Surrogate-model predictions

1. monoclinic hafnium oxide, defect pair of Mo replacing Hf and H at an interstitial site: surrogate HSE06 hybrid DFT pairing energy (neutral pair from neutral constituents, energy released on pairing) 1.6 eV